| Crystal | Symmetry | Theory | Surface energy γ [J/m²] |
|---|---|---|---|
| (111) Hf2Ti19Al39 surface | Pmmm | ML-r2SCAN | 1.82 |